Predictions of a model fitted to DFT (not calculations):

- SrGe₃Se₄ in No. 6, vacancy-mediated selenium self-diffusion, ion charge: 2, path: the easiest: ML-r2SCAN on a learned potential's paths migration barrier 0.70 eV
- Cs₁₈AlGe₇Pd₃S₂₅ in No. 2, vacancy-mediated sulfur self-diffusion, ion charge: -2, path: the easiest: ML-r2SCAN+rVV10 on a learned potential's paths migration barrier 0.90 eV
- GaZn₂AgTe₄ in No. 121, diffusion of interstitial zinc, ion charge: 1, path: the easiest: ML-r2SCAN on a learned potential's paths migration barrier 0.52 eV
- Sb₃NbO₇ in No. 63, vacancy-mediated antimony self-diffusion, ion charge: 3, path: the easiest: ML-r2SCAN on a learned potential's paths migration barrier 1.36 eV
- Na8P2S in C2/m, P migration by the vacancy mechanism, charge: 2, path: the easiest: ML-HSE06 on a learned potential's paths migration barrier 1.24 eV
- FeNi2Al3 in P4/mmm, Ni migration by the interstitial mechanism, path: the easiest: ML-r2SCAN on a learned potential's paths migration barrier 0.49 eV
- InCuAsO₃I in No. 2, vacancy-mediated copper self-diffusion, ion charge: 2, path: the easiest: ML-HSE06 on a learned potential's paths migration barrier 0.80 eV
- ZrTiO4 in P-1, Zr migration by the interstitial mechanism, charge: 4, path: the easiest: ML-r2SCAN on a learned potential's paths migration barrier 1.71 eV
- Ba5Ge8O21 in C2/c, Ba migration by the vacancy mechanism, charge: 2, path: the easiest: ML-r2SCAN on a learned potential's paths migration barrier 1.24 eV
- zinc metal (Zn) in No. 139, diffusion of interstitial zinc, path: the easiest: ML-r2SCAN on a learned potential's paths migration barrier 0.01 eV
- Zn₃Ge₃N₄ in No. 24, diffusion of interstitial zinc, ion charge: 2, path: the easiest: ML-HSE06 on a learned potential's paths migration barrier 0.42 eV
- Pd₇Ir in No. 225, vacancy-mediated palladium self-diffusion, path: the easiest: ML-r2SCAN on a learned potential's paths migration barrier 1.00 eV
- Co2B in I4/mcm, Co migration by the vacancy mechanism, path: the easiest: ML-r2SCAN on a learned potential's paths migration barrier 1.53 eV
- Sr4FeOsO8 in Cmmm, Fe migration by the interstitial mechanism, charge: 3, path: the easiest: ML-r2SCAN+U on a learned potential's paths migration barrier 1.19 eV
- Pt₃Sr₂ in No. 64, diffusion of interstitial platinum, path: the easiest: ML-r2SCAN on a learned potential's paths migration barrier 0.90 eV
- ordered Hg₀.₂₅Zn₀.₇₅Se in No. 215, diffusion of interstitial zinc, ion charge: 2, path: the easiest: ML-HSE06 on a learned potential's paths migration barrier 0.73 eV